Estimates from a network trained on simulations for possibly hypothetical materials:

ML TiS3 in contact with Cu(100) was studied in ML-r²SCAN+rVV10, where its unrelaxed work of separation equals 1.55 J/m².